Estimated by a model fitted to DFT

At the estimated r²SCAN+rVV10 level, P-3m1 Ni2In3(0001) on P6/mmm NbB2(10-11) shows a work of separation of 1.9 J m⁻².

According to estimated r²SCAN+rVV10, MgCN₂(01-12)/trigonal La₂O₃(0001) has a work of separation of 1.02 J m⁻².